crystal	symmetry	system	theory	remark	result
Ar(111) (Fm-3m)/Bi<sub>2</sub>In<sub>4</sub>S<sub>9</sub>(100) (P2<sub>1</sub>/m) heterojunction	-	-	ML-r²SCAN+rVV10 with HSE06 band edges	-	valence-band offset (Ar minus Bi<sub>2</sub>In<sub>4</sub>S<sub>9</sub>) -4.13 eV
CaAg(111) (Cmcm) on top of Sr<sub>3</sub>Ti<sub>2</sub>O<sub>7</sub>(001) (I4/mmm)	-	-	ML-r²SCAN+rVV10	this method failed a lab check	work of separation W<sub>sep</sub> 1.00 J m⁻²
NbSn on amorphous SiO2	-	-	ML-DFT (r2SCAN)	a learned potential made the glass	rigid work of separation 0.12 J m⁻²
amorphous As52Al37Sc11 oxide	-	-	ML-DFT (r2SCAN)	a learned potential made the glass	formation energy E<sub>f</sub> -2.54 eV/atom
non-crystalline B<sub>0.56</sub>Si<sub>0.44</sub>O<sub>1.008</sub>N<sub>0.474</sub>	-	-	ML-r²SCAN+rVV10	a learned potential made the glass	mass per unit volume 2.14 g/cm³
Ta	Im-3m	dilute V solute	ML-DFT (r2SCAN)	-	dissolution energy from the elemental solute 0.31 eV
LaAgGa<sub>2</sub>	P4/mmm	-	ML-DFT (r2SCAN)	-	ħω_p 5.27 eV
Li<sub>2</sub>Mg<sub>4</sub>Pd<sub>4</sub>GeSb<sub>3</sub>	Cmm2	-	ML-r²SCAN+rVV10	-	E<sub>form</sub> -0.64 eV/atom
W<sub>5</sub>Si<sub>3</sub>(110) (I4/mcm)/K<sub>2</sub>Te(111) (Fm-3m) contact	-	-	ML-r²SCAN+rVV10 with HSE06 band edges	this method failed a lab check	electron injection barrier 0.42 eV
Tm<sub>2</sub>YbS<sub>4</sub>	Pnma	-	ML-HSE06 with spin-orbit coupling	4f levels left out	predicted energy band gap 1.27 eV
Zn(0001) on MoSi<sub>2</sub>(101)	-	-	ML-r²SCAN+rVV10	this method failed a lab check	work of separation W<sub>sep</sub> 1.85 J m⁻²
Ag alloyed with Cr (T = 400 K)	-	-	ML-DFT (r2SCAN)	-	free energy of solute segregation to grain boundaries -0.04 eV